ML estimates for real and hypothetical materials (not calculations).

a (001)-oriented MgO₃Sb surface in P2₁/c, #14 was studied in ML-r2SCAN, where its ionization energy equals 5.8 eV.